Formula	Space group	System	Method	Remark	Result
Rh	P63/mmc	dilute Ru solute	ML-r2SCAN meta-GGA	-	heat of solution from its element 0.02 eV
PdSe<sub>2</sub>Cl<sub>6</sub>	C2/c, #15	-	ML-r²SCAN+rVV10	-	electron effective mass 1.68 m_e
Sc<sub>2</sub>Mn(PO<sub>4</sub>)<sub>2</sub>	P-1, #2	-	ML-r²SCAN+U	-	shear modulus 50 GPa
Ba<sub>3</sub>Te<sub>2</sub>S (10-11) surface	P-3m1, #164	from the bulk band edges	ML-HSE06 hybrid DFT	-	ionization potential 4.72 eV
Ba<sub>2</sub>Ca<sub>2</sub>SbAsO	I4mm, #107	-	ML-HSE06 hybrid DFT	-	predicted band gap 1.05 eV
β-AlIn0.5Ga0.5O3/β-Al0.5Ga1.5O3 on β-Ga2O3(001)	-	-	an ML model of a dielectric-dependent hybrid + SOC	this method failed a lab check	electron barrier from the first layer into the second 0.24 eV
Ca<sub>4</sub>FeNbO<sub>8</sub>	P2<sub>1</sub>/c, #14	-	ML-HSE06 hybrid DFT	-	predicted band gap 3.62 eV
KMnAuO<sub>4</sub>	Imma, #74	-	ML-r²SCAN+U	-	electron effective mass 2.07 m_e